Machine-learning estimates, not calculations

P4/mmm MnPt(101) on Im-3m V(110); estimated r2SCAN+rVV10; work of separation: 4.8 J/m²
P-3m1 Co2AlSi2(0001) on C2/m Y2Si2O7(110); estimated r2SCAN+rVV10 (remark: this method failed a lab check: work of separation); work of separation: 1.1 J/m²
Pm-3m NbIr3(110) on P4/mmm TiAl(101); estimated r2SCAN+rVV10; work of separation: 5.3 J/m²
Im-3m K(111) on I4/mcm W2B(101); estimated r2SCAN+rVV10; work of separation: 1.2 J/m²
Im-3m Cs(110) on Fd-3m ZrW2(110); estimated r2SCAN+rVV10; work of separation: 0.9 J/m²
CuAu(101) bonded to β-YF3-type YF3(111); estimated r2SCAN+rVV10 (remark: this method failed a lab check: a work of adhesion's change between two substrates); work of separation: 0.5 J/m²
monoclinic MoO2(010)/cubic SrCl2(110) interface; estimated r2SCAN+rVV10 (remark: this method failed a lab check: work of separation); work of separation: 0.6 J/m²
cubic NiMnSb(110)/fcc Ac(111) interface; estimated r2SCAN+rVV10; work of separation: 2.1 J/m²